# Machine-learning estimates for known or invented materials (not simulated directly)

Within ML-r²SCAN on a learned potential's paths, Ca migration by the interstitial mechanism in Ca3Al2Ge2 (Immm) (path: the easiest) is found to have a diffusion energy barrier of 0.24 eV.
Within ML-r²SCAN on a learned potential's paths, vacancy-mediated zirconium self-diffusion in ZrMg₆Sc (P4/mmm, tetragonal) (path: the easiest) is found to have a diffusion energy barrier of 1.45 eV.
Vacancy-mediated oxygen self-diffusion in BiLi₅O (P2₁/c, monoclinic) (ion charge: 2, path: the easiest) was studied in ML-HSE06 on a learned potential's paths, where its diffusion energy barrier equals 2.03 eV.
Vacancy-mediated oxygen self-diffusion in BaTa₂O₆ (barium metatantalate) (C222₁, orthorhombic) (ion charge: -2, path: the easiest) was studied in ML-HSE06 on a learned potential's paths, where its diffusion energy barrier equals 0.86 eV.
Vacancy-mediated carbon self-diffusion in ReC (rhenium monocarbide) (Pnma, orthorhombic) (ion charge: -2, path: the easiest) was studied in ML-r²SCAN+rVV10 on a learned potential's paths, where its diffusion energy barrier equals 2.92 eV.
Vacancy-mediated germanium self-diffusion in GeSb₄S₇ (P3̄m1, trigonal) (ion charge: 2, path: the easiest) was studied in ML-HSE06 on a learned potential's paths, where its diffusion energy barrier equals 1.24 eV.
Within ML-r²SCAN on a learned potential's paths, vacancy-mediated zirconium self-diffusion in SnZrO₃ (Amm2, orthorhombic) (ion charge: 2, path: the easiest) is found to have a diffusion energy barrier of 3.04 eV.
Within ML-r²SCAN on a learned potential's paths, vacancy-mediated arsenic self-diffusion in FeAs (iron monoarsenide) (Fm3̄m, cubic) (path: the easiest) is found to have a diffusion energy barrier of 0.96 eV.
Oᵢ migration in Si₃O (R3̄c, rhombohedral) (path: the easiest) was studied in ML-r²SCAN on a learned potential's paths, where its diffusion energy barrier equals 0.91 eV.
Vacancy-mediated boron self-diffusion in ScBaBSe₄ (P2₁/m, monoclinic) (ion charge: 2, path: the easiest) was studied in ML-r²SCAN+rVV10 on a learned potential's paths, where its diffusion energy barrier equals 1.27 eV.
Within ML-HSE06 on a learned potential's paths, vacancy-mediated aluminum self-diffusion in AlGaN₂ (Pna2₁, orthorhombic) (ion charge: 3, path: the easiest) is found to have a diffusion energy barrier of 2.36 eV.
Vacancy-mediated bromine self-diffusion in MoDyO₄Br (C2/m, monoclinic) (ion charge: -1, path: the easiest) was studied in ML-HSE06 on a learned potential's paths, where its diffusion energy barrier equals 1.06 eV.
Within ML-HSE06 on a learned potential's paths, vacancy-mediated strontium self-diffusion in TiSr₆O₈ (Fm3̄m, cubic) (ion charge: 2, path: the easiest) is found to have a diffusion energy barrier of 0.96 eV.
Within ML-r²SCAN on a learned potential's paths, Wᵢ migration in W₂ZnBe₃Na₆N₈ (R3m, rhombohedral) (ion charge: 2, path: the easiest) is found to have a diffusion energy barrier of 1.43 eV.
Ni migration by the vacancy mechanism in Ni2SiTe4 (Fd-3m) (charge: 2, path: the easiest) was studied in ML-r²SCAN+U on a learned potential's paths, where its diffusion energy barrier equals 1.42 eV.
Within ML-r²SCAN on a learned potential's paths, N migration by the interstitial mechanism in YAlN2 (P1) (path: the easiest) is found to have a diffusion energy barrier of 1.27 eV.